Q: What does ML-HSE06+SOC give for a Ge/In0.375Al0.25Ga0.375As0.5625P0.4375 heterostructure, coherently strained to (001)-oriented GaAs?
A: The predicted band gap E_g of In0.375Al0.25Ga0.375As0.5625P0.4375 is 1.7 eV.

Task: estimate the ML-HSE06+SOC result for an InAlP (In content 56.25%)/AlGaAs (Al content 43.75%) heterostructure, coherently strained to (001)-oriented AlAs0.625Sb0.375.
Answer: predicted band gap E_g of Al0.4375Ga0.5625As 1.4 eV

Q: What does ML-HSE06+SOC give for an AlGaN (Al content 18.75%)/MgZnO (Mg content 37.5%) heterostructure, coherently strained to (10−10)-oriented GaN?
A: The predicted band gap E_g of Mg0.375Zn0.625O is 3.5 eV.

Task: estimate the ML-HSE06+SOC result for an In0.3125Al0.6875As0.25P0.75/In0.1875Ga0.8125As0.75P0.25 heterostructure, coherently strained to (001)-oriented GaSb.
Answer: predicted band gap E_g of In0.1875Ga0.8125As0.75P0.25 0.34 eV

Q: What does ML-HSE06+SOC give for an InGaSb (In content 18.75%)/Al0.75Ga0.25As0.1875Sb0.8125 heterostructure, coherently strained to (001)-oriented InP?
A: The predicted band gap E_g of Al0.75Ga0.25As0.1875Sb0.8125 is 1.2 eV.

Q: What does ML-HSE06+SOC give for a CdZnO (Cd content 25%)/Mg0.25Cd0.0625Zn0.6875O heterostructure, coherently strained to (10−10)-oriented GaN?
A: The predicted band gap E_g of Mg0.25Cd0.0625Zn0.6875O is 2.9 eV.

Task: estimate the ML-HSE06+SOC result for an InAlAs (In content 50%)/InAlP (In content 75%) heterostructure, coherently strained to (110)-oriented InP.
Answer: predicted band gap E_g of In0.75Al0.25P 1.7 eV

Q: What does ML-HSE06+SOC give for a Ge/GaAsSb (Sb content 68.75%) heterostructure, coherently strained to (001)-oriented InP?
A: The predicted band gap E_g of GaAs0.3125Sb0.6875 is 0.64 eV.